Calculated results with some random noise added

{"compound": "diamond cubic Si", "space_group": "Fd-3m", "system": "In on Si's site next to Se on Si's site", "method": "approximate HSE06", "pairing energy (n-type limit, EF = Ec, isolated defects minus complex) [eV]": 0.78}
{"compound": "wurtzite GaN", "space_group": "P63mc", "system": "In on Ga's site next to a vacancy of Ga", "method": "approximate HSE06", "remark": "In_Ga–v_Ga can rearrange into a lower defect", "pairing energy (In_{Ga}^{0} + V_{Ga}^{0} -> (In_{Ga}-V_{Ga})^{0}, isolated defects minus complex) [eV]": -0.09}